Estimated by a model fitted to DFT

Task: estimate the estimated r²SCAN+rVV10 result for Fm-3m ScSe(100) on P42/mnm SnO2(100) (remark: this method failed a lab check: work of separation).
Answer: work per unit area to separate the interface into two free surfaces 2.46 J m⁻²

Task: estimate the estimated r²SCAN+rVV10 result for the rock salt-structured NbN(110)/Ag(111) interface (remark: this method has passed no lab check, and failed one on pairs that react).
Answer: reversible work per unit area to separate the interface into two free surfaces 2.39 J m⁻²

Task: estimate the estimated r²SCAN+rVV10 result for Cs(110) on a LiGa(100) substrate.
Answer: work per unit area to separate the interface into two free surfaces 0.59 J m⁻²

Q: What does estimated r²SCAN+rVV10 give for Ni$_2$B(101) on an AgAlS$_2$(110) substrate (remark: this method failed a lab check: work of separation)?
A: The work per unit area to separate the interface into two free surfaces is 1.74 J m⁻².

Q: What does estimated r²SCAN+rVV10 give for InF$_3$(0001) on a FeBO$_3$(0001) substrate?
A: The work per unit area to separate the interface into two free surfaces is 0.64 J m⁻².

Q: What does estimated r²SCAN+rVV10 give for F-43m AlAs(110) on Fdd2 Sr3As4(110)?
A: The work per unit area to separate the interface into two free surfaces is 0.85 J m⁻².

Task: estimate the estimated r²SCAN+rVV10 result for the rhombohedral perovskite-structured LaAlO$_3$(10$\bar{1}$4)/Ba(110) interface (remark: this method failed a lab check: a work of adhesion's change between two substrates).
Answer: reversible work per unit area to separate the interface into two free surfaces 0.98 J m⁻²

Q: What does estimated r²SCAN+rVV10 give for Fe$_3$Al(100) on a Ca$_2$Nb$_2$O$_7$(110) substrate (remark: this method failed a lab check: work of separation)?
A: The work per unit area to separate the interface into two free surfaces is 1.22 J m⁻².

Q: What does estimated r²SCAN+rVV10 give for Ca(100) on a PtP$_2$(100) substrate (remark: this method failed a lab check: work of separation)?
A: The work per unit area to separate the interface into two free surfaces is 2.63 J m⁻².

Task: estimate the estimated r²SCAN+rVV10 result for TiS$_3$(10$\bar{1}$) on a Th$_3$N$_4$(0001) substrate.
Answer: work per unit area to separate the interface into two free surfaces 0.8 J m⁻²

Task: estimate the estimated r²SCAN+rVV10 result for LaSF(001) on a TiO$_2$(110) [P4$_2$/mnm] substrate.
Answer: work per unit area to separate the interface into two free surfaces 0.51 J m⁻²

Task: estimate the estimated r²SCAN+rVV10 result for VIr$_3$(111) on a Hf$_2$Ge(112) substrate.
Answer: work per unit area to separate the interface into two free surfaces 4.55 J m⁻²

Q: What does estimated r²SCAN+rVV10 give for Pa-3 PtP2(100) on Pbca PdSe2(001)?
A: The work per unit area to separate the interface into two free surfaces is 0.89 J m⁻².

Q: What does estimated r²SCAN+rVV10 give for LiPb(11$\bar{2}$0) on a VTc(110) substrate?
A: The work per unit area to separate the interface into two free surfaces is 2.41 J m⁻².

Q: What does estimated r²SCAN+rVV10 give for InBi(102) on a BaAg$_5$(11$\bar{2}$1) substrate?
A: The work per unit area to separate the interface into two free surfaces is 1.35 J m⁻².

Q: What does estimated r²SCAN+rVV10 give for Fm-3m YSe(100) on I-4 ZnIn2Se4(001) (remark: this method failed a lab check: work of separation)?
A: The work per unit area to separate the interface into two free surfaces is 1.52 J m⁻².